Estimates from a network trained on simulations for real and hypothetical materials

When the (012) surface plane of BaCu2 in No. 62 is calculated with ML-r2SCAN, the surface formation energy is 0.58 J/m^2.

We ran ML-r2SCAN+rVV10 with HSE06 band edges on 1L WSSe (Se side down) contacted by Zn (0001) (remark: this method failed a lab check) and found that its Schottky barrier to the conduction band is 0.84 eV.

When amorphous Sc0.9Ta0.1O1.6 on GaN is calculated with ML-r2SCAN with hybrid band edges (remark: a learned potential made the glass; this method failed a lab check), the CBO (barrier for electrons) is 1.69 eV.

We ran ML-r2SCAN on Na2PS2Se in No. 12 and found that its valence-band hole effective mass is 1.60 m₀.